ML-r2SCAN gives HfRh/GaN (10-10) a specific interfacial energy of -0.1 J/m².

ML-r2SCAN gives NbN/CdZnTe2 (001) a specific interfacial energy of 0.3 J/m².

ML-r2SCAN gives Co2Si/GaP (100) a specific interfacial energy of 1.4 J/m².

ML-r2SCAN predicts that SrSi on ZnS(110) has a specific interfacial energy of -1.4 J/m².

ML-r2SCAN predicts that Nb3Ir/AlGaSb2 (110) has a specific interfacial energy of 0.9 J/m².

ML-r2SCAN predicts that WC/Si (100), with segregated La has a specific interfacial energy of 1.9 J/m².

ML-r2SCAN predicts that VCoSi/BAs (001) has a specific interfacial energy of 1.9 J/m².

ML-r2SCAN gives ScIn3/Si (100), with segregated In a specific interfacial energy of 0.7 J/m².